Wherever a method is named below, the value is a machine-learned estimate of what it would give, not a calculation or measurement. Some random noise has been added.

At the ML-estimated HSE06 level, the pairing energy (isolated neutral defects minus neutral pair, positive if bound) for the nearest-neighbour pair of a substitutional Zr atom and the Ni-on-Si substitution in Si is about 1.7 eV.
Within the ML-estimated HSE06 approximation, the binding energy (cost of moving the two defects far apart, all species neutral) for the first-neighbour pair formed by substitutional S on the O site and interstitial Pd in Sc2O3 (Ia-3) takes the value 0.25 eV.
For a system consisting of the Fe(110)/NiGe(011) (MnP structure) boundary decorated with B at 1/3 monolayer coverage (remark: not checked against measurements), the ML-estimated r2SCAN relaxed work of separation (impurity left on the energetically preferred surface) is 3.1 J/m2.
Q: What is the ML-estimated HSE06 pairwise binding energy for substitutional O adjacent to the Bi-on-Ge substitution in germanium (remark: all defects neutral)? A: about 1.30 eV.
Our ML-estimated HSE06 estimate of the interstitial trapping energy for a single Co interstitial added to a vacancy decorated with three Sn on adjacent substitutional sites in germanium (remark: all defects neutral) is 2.3 eV.
Note on an extra Ta atom between lattice sites paired with one vanadium atom in an interstitial position at nearest-neighbour distance in α-Al2O3: neutral-state binding energy with ML-estimated HSE06 is 0.8 eV.
The ML-estimated r2SCAN work of adhesion (energy per area to part the interface into relaxed surfaces, leaving the impurity where the energy is lower) for Cu(001) on α-cristobalite-type SiO2(101) with 4.9 C atoms per square nanometre trapped beneath the film (remark: not checked against measurements) is 0.19 J/m².
If you need the pair stabilization energy (energy saved by combining two neutral defects into a neutral complex) for interstitial Ag directly beside Si substituting for O in rutile SnO2, ML-estimated HSE06 gives 1.73 eV.
The value we adopt for the ML-estimated r2SCAN+rVV10 film-substrate work of separation (including relaxation, with the impurity remaining on the surface where it is more stable) of Ag(111) on ruthenium diboride-type OsB2(210) with 10.0 atoms/nm² of P trapped beneath the film (remark: this method has passed no lab check, and failed one on pairs that react) is 1.2 J/m².
The ML-estimated r2SCAN+rVV10 result for the relaxed interfacial work of separation of a layer of Pt3Sn(111) on a substrate of TiC(001) (rock salt structure) with Cl at 3/4 monolayer coverage sandwiched between them (remark: this method has passed no lab check, and failed one on pairs that react) is about 0.8 J/m2.
According to ML-estimated HSE06, the neutral-pair binding energy for a defect pair in Si (Fd-3m) with interstitial Mo next to the Ba-on-Si substitution equals 3.0 eV.
[ML-estimated HSE06] The pairing energy (isolated neutral defects minus neutral pair, positive if bound) for the product of an added Mn atom on top of the layer falling into the V_Mo defect in monolayer MoS2 is 6.8 eV.
The segregation energy for one Al atom in an interstitial position at the Si(001) face beneath a layer of amorphous Ta0.6Si0.4O2.3 (remark: an idealized interface; a learned potential made the glass), according to ML-estimated r2SCAN, is -3.3 eV.
Method: ML-estimated r2SCAN; property: interfacial segregation energy (energy at the preferred interface site, taking the semiconductor interior as zero); structure: an interstitial B atom located at the Si(001)/Lu5Si3 boundary (remark: an idealized interface); value: -3.5 eV.
Here the defect-pair binding energy (all species neutral, positive for attraction) for a complex of interstitial Pd and a single Cr interstitial at nearest-neighbour separation in germanium is given by ML-estimated HSE06 as 1.0 eV.
As for a single Pd interstitial in the first coordination shell of the Li-on-Hf substitution in monoclinic HfO2, the binding energy (energy released when two neutral defects form a neutral pair) with ML-estimated HSE06 comes out at 6.55 eV.
The complex binding energy (sum of the two neutral formation energies minus that of the neutral pair) that ML-estimated HSE06 assigns to the nearest-neighbour pair of Re substituting for Mg and Li at an interstitial site in MgO is 1.3 eV.
